A fitted model's guesses for materials that may not exist:

With ML-DFT-r2SCAN, we obtain for RbLaN₂H₂ [R-3m, rhombohedral] a clamped-ion permittivity ε_∞ computed with the r2SCAN functional of 4.27.
With ML-DFT-r2SCAN, we obtain for Hf₃GeO₈ [I-42m, tetragonal] an ion-clamped dielectric constant of 4.52.
With ML-r2SCAN and HSE06, we obtain for K₂Cu(AsO₃)₄ [P-1, triclinic] an ion-clamped dielectric constant of 2.69.
Calculations on LaO(NO₃) [Amm2, orthorhombic] with ML-r2SCAN and HSE06 yield an ion-clamped dielectric constant of 2.99.
Calculations on CoSn₂F₆ [C2/c, monoclinic] with ML-r2SCAN+U and HSE06 yield an ion-clamped dielectric constant of 2.95.
Calculations on Cu₂GeS₃ [Cmc2₁, orthorhombic] with ML-DFT-r2SCAN yield a clamped-ion permittivity ε_∞ computed with the r2SCAN functional of 10.3.
With ML-DFT-r2SCAN, we obtain for Cd₂Zn₂TeSe₃ [C2, monoclinic] a clamped-ion permittivity ε_∞ computed with the r2SCAN functional of 6.87.
Calculations on Mg₃SnO₅ [C2/m, monoclinic] with ML-r2SCANh yield an ion-clamped dielectric constant of 3.14.
Calculations on Li2SeO4 [R-3] with ML-DFT-r2SCAN yield an ion-clamped dielectric constant of 2.44.
With ML-DFT-HSE06, we obtain for NiIrO₃ [P4₁, tetragonal] an ion-clamped dielectric constant of 10.8.
With ML-DFT-HSE06, we obtain for Cs₂SiTeSe₂ [C2/m, monoclinic] an ion-clamped dielectric constant of 3.80.
With ML-DFT-r2SCAN, we obtain for TbZrBi3Rh2S11 [Pm] a clamped-ion permittivity ε_∞ computed with the r2SCAN functional of 11.0.